{"compound": "Sc₃Fe₄Zn₄", "space_group": "#71", "method": "ML-r2SCAN meta-GGA", "colour CIELAB (L*)": 80.2}
{"compound": "Ba₂Ir₄SbSi₃", "space_group": "#115", "method": "ML-r2SCAN meta-GGA", "colour CIELAB (L*)": 75.3}
{"compound": "La₂Lu₂In₂Co₄C₃", "space_group": "#12", "method": "ML-r2SCAN meta-GGA", "colour CIELAB (L*)": 75.3}
{"compound": "SrInCu₄Ag₂", "space_group": "#187", "method": "ML-r2SCAN meta-GGA", "colour CIELAB (L*)": 86.0}